At the ML model of a learned potential level, glassy As19Ge65Ta16 shows a density of 5.30 g/cm^3.
According to an ML model of a learned potential, glassy Sr0.66Al0.26Ti0.08O1.21 has a density of 4.04 g/cm^3.